# Surrogate-model predictions for materials that may not exist (not simulated directly)

[ML-r²SCAN+rVV10] Cu3Mg4Si4Te12Tl (No. 31), at 300 kelvin: lattice thermal conductivity without isotope scattering = 0.70 W/m-K
[an ML model of the study of a defect (r²SCAN, against HSE06's band edges)] TiO2 (titania) (No. 100), S_i center (remark: further charges may be stable): defect formation energy at mid-gap under the most favorable growth conditions = 1.53 eV